Crystal  Symmetry  Case  Method  Remark  Result
PbZrxTi1−xO3 (x = 0.75)/PbSnO3 interface on BiScO3(001)  -  -  an ML model of a dielectric-dependent hybrid + spin-orbit coupling  this method failed a lab check  valence band step from PbSnO3 to PbZr0.75Ti0.25O3 0.34 eV
MgSiAsP  Cc, #9  (021) slab  ML-r2SCAN+rVV10  -  ionisation energy 5.35 eV
amorphous N78In15Sn7 oxide  -  -  ML-r2SCAN+rVV10  a learned potential made the glass  E-modulus 42.8 GPa
Al5Ga5Sb4As6  C2  -  ML-DFT-HSE06  without LO-TO splitting  highest optical phonon frequency at Γ 361 cm⁻¹
NiAl(110) on Al2O3(0001) (corundum structure)  -  -  ML-r2SCAN+rVV10 with HSE06 band edges  -  n-SBH 4.75 eV
amorphous Cu70Ta21La9 oxide  -  -  ML-r2SCAN with HSE06's shift  a learned potential made the glass; this method failed a lab check  estimated E_Tauc 3.82 eV
a-Ag44Ge56 (at.%)  -  -  ML-r2SCAN+rVV10  a learned potential made the glass  mass density ρm 7.37 g/cm3
CsAgH2  Fd-3m, #227  -  ML-DFT-r2SCAN  -  effective mass of electrons 0.48 m_0
Sr2Si7CuP3  I-4m2, #119  (118) slab  ML-DFT-r2SCAN  -  surface energy per unit area 0.82 J/m²
amorphous P62Nb22Hf16 oxide  -  -  ML-DFT-r2SCAN  a learned potential made the glass  ε(0) 9.2
β-(AlxGa1−x)2O3 (x = 0.625)/β-Ga2O3 interface on β-Al0.5In0.5GaO3(−201)  -  -  an ML model of a dielectric-dependent hybrid + spin-orbit coupling  this method failed a lab check  conduction band step from β-Al1.25Ga0.75O3 to β-Ga2O3 -1.00 eV
Na3InPO  P2_1/m, #11  -  ML-DFT-r2SCAN  -  formation energy per atom -0.93 eV atom⁻¹